Estimated by a model fitted to DFT

| Formula | Theory | Remark | Work of separation per unit area [J m⁻²] |
|---|---|---|---|
| Pbcn W2C(101) on P41212 Ti5Si4(100) | surrogate r²SCAN+rVV10 | - | 4.9 |
| P6/mmm YCu<sub>5</sub>(11-21) on an Imma BaAg<sub>2</sub>(011) substrate | surrogate r²SCAN+rVV10 | - | 1.7 |
| P4<sub>2</sub>/mnm SnO<sub>2</sub>(100) on a Fm-3m CaO(100) substrate | surrogate r²SCAN+rVV10 | - | 0.6 |
| P4<sub>2</sub>/mnm TaO<sub>2</sub>(100) on a R3m MoS<sub>2</sub>(0001) substrate | surrogate r²SCAN+rVV10 | this method failed a lab check: work of separation | 0.3 |
| Pm-3m RuAl(100) on Immm V3B4(112) | surrogate r²SCAN+rVV10 | - | 5.5 |
| Pm-3m TbZn(111) on an Immm Li<sub>2</sub>PdO<sub>2</sub>(011) substrate | surrogate r²SCAN+rVV10 | this method failed a lab check: work of separation | 2.3 |
| Fm-3m Ir(100) on a Cmcm HfGe<sub>2</sub>(001) substrate | surrogate r²SCAN+rVV10 | - | 4.6 |
| Pm-3m LaPd<sub>3</sub>(111) on an I4/mmm Ba<sub>2</sub>ZnN<sub>2</sub>(001) substrate | surrogate r²SCAN+rVV10 | this method failed a lab check: work of separation | 1.1 |
| Pm-3m MgAu(100) on a Pnma Sb<sub>2</sub>S<sub>3</sub>(100) substrate | surrogate r²SCAN+rVV10 | this method failed a lab check: work of separation | 1.7 |
| Pm-3m LuPd(111) on a P6<sub>3</sub>/mmc Hf(10-11) substrate | surrogate r²SCAN+rVV10 | - | 3.2 |
| Pm-3m VIr<sub>3</sub>(111) on a P6/mmm YB<sub>2</sub>(10-11) substrate | surrogate r²SCAN+rVV10 | - | 4.1 |
| P6<sub>3</sub>/mmc AuSn(10-10) on a P6<sub>3</sub>/mmc WSe<sub>2</sub>(0001) substrate | surrogate r²SCAN+rVV10 | this method failed a lab check: work of separation | 0.4 |